Properties predicted by machine learning (not simulated directly).

Q: What does ML-DFT-r2SCAN give for a V_N^0 center in Li2HfN2 (space group P42/nmc) (N-rich)?
A: The formation enthalpy is 4.46 eV.

Q: What does ML-DFT-r2SCAN give for La and Si on each other's sites in LaSi3N5 (space group P212121) (charge: 0)?
A: The energy required to interchange two atoms on nearby lattice sites is 6.40 eV.